Machine-learning estimates, not calculations

formula	symmetry	case	method	remark	result
beta-Si3N4	-	Sr on Si's site next to interstitial C	ML-predicted HSE06	shallow levels aren't counted	transition level below conduction band (+1/0) 4.71 eV
HfO2	Pca21	Cd on Hf's site next to N on O's site	surrogate HSE06	shallow levels aren't counted	transition level below conduction band (+5/+3) 5.42 eV
silicon	-	nearest-neighbor pair of a Cl_i interstitial and substitutional bismuth on the silicon sublattice	estimated HSE06	shallow levels aren't counted	+2/0 transition level relative to the CBM (downward) 0.53 eV
w-AlN	-	Ni on Al's site next to Sn on Al's site	surrogate HSE06	shallow levels aren't counted	transition level below conduction band (-1/-2) 0.62 eV
Hf0.5Zr0.5O2 in hafnia's polar orthorhombic form, with Hf and Zr in alternate (001) planes	-	first-neighbour pair formed by a single K atom replacing Zr and substitutional F on the O site	ML-estimated HSE06	shallow levels aren't counted	ε(+2/+1) measured down from the conduction band edge 4.76 eV
rock-salt MgO	-	Al on Mg's site next to Hf on Mg's site	ML-predicted HSE06	shallow levels aren't counted	depth of the +2/+1 level below the CBM 1.26 eV
4H-SiC	-	Cd occupying one Si site as a nearest neighbour of Au at a site normally held by Si	ML-estimated HSE06	shallow levels aren't counted	transition level below conduction band (-2/-3) 1.29 eV
SiGe, ordered as zinc blende (the real alloy is random)	-	V_Ge-N_i complex	ML-predicted HSE06	shallow levels aren't counted	depth of the +1/0 level below the CBM 0.99 eV
zinc-blende InP	-	B occupying one In site in the first coordination shell of O occupying one P site	ML-predicted HSE06	shallow levels aren't counted	E_C − ε(0/-1) 0.06 eV
bixbyite Y2O3	-	Si on the Y site beside C substituting for O	surrogate HSE06	shallow levels aren't counted	+2/+1 transition level relative to the CBM (downward) 2.39 eV